The numbers that follow are not calculations or measurements: all are machine-learned estimates of what the specified method would give. Some random noise has been added.

Estimated HSE06 predicts the neutral complex binding energy for a single Hf interstitial adjacent to Ti at an interstitial site in GaP (F-43m) to be about 0.85 eV.
The estimated HSE06 association energy (energy released on pairing, with all species neutral) for the product of an interstitial Pd atom falling into an empty Al lattice site in zinc-blende AlAs is 3.71 eV.
Estimated HSE06 predicts the binding energy (separated minus paired, all defects neutral) for the first-neighbour pair formed by an interstitial S atom and In on the Al sublattice in zinc-blende AlAs to be 0.5 eV.
The binding energy obtained with estimated HSE06 for a single Au adatom directly beside the Al_Mo substitutional defect in monolayer MoS2 (remark: all defects neutral) is about 1.3 eV.
Q: What is the estimated HSE06 pair binding energy (neutral charge states, negative if unbound) for the nearest-neighbour pair of the Bi-on-O substitution and the Cr interstitial in CeO2? A: 2.3 eV.
What does estimated HSE06 give for the complex binding energy (sum of the two neutral formation energies minus that of the neutral pair) of a defect pair in Y2O3 (Ia-3) with Ag at a site normally held by Y next to a single H atom replacing O? 2.1 eV.
In this work, the neutral-pair binding energy for the 1NN complex of Re at a site normally held by Al with one Y atom in place of a host Al atom in Al2O3 (C2/m) at the estimated HSE06 level is 1.08 eV.
The entry for one Au atom in an interstitial position paired with the Sn_Hf substitutional defect at nearest-neighbour distance in HfSiO4 (I41/amd) records the estimated HSE06 defect binding energy (pair and separate parts all uncharged, positive means bound) as 0.69 eV.
Our estimated HSE06 estimate of the neutral-pair binding energy for the first-neighbour pair formed by Hf at a site normally held by W and Cl substituting for S in WS2 (P63/mmc) is about 1.9 eV.
Turning to a pair of adjacent defects in monolayer MoS2 comprising one Br atom in place of a host S atom and an added Cu atom on top of the layer, the estimated HSE06 pair binding energy (energy of the isolated neutral defects minus that of the neutral pair) amounts to 1.5 eV.
At the estimated HSE06 level, the defect binding energy (pair and separate parts all uncharged, positive means bound) for C occupying one As site in the first coordination shell of the F_i defect in GaAs (F-43m) is 0.6 eV.
In estimated HSE06, the pair dissociation energy (energy needed to split the neutral pair into isolated neutral defects) associated with P occupying one O site next to Mn at an interstitial site in rutile GeO2 is 2.6 eV.
Evaluating the binding energy for a pair of adjacent defects in α-Al2O3 comprising a vacancy left by a missing O atom and substitutional Ba on the Al site (remark: all defects neutral) with estimated HSE06 gives 6.9 eV.
The estimated HSE06 value of the pairwise binding energy for a single Cu interstitial in the first coordination shell of an interstitial Hf atom in rock-salt MgO (remark: all defects neutral) is 3.00 eV.
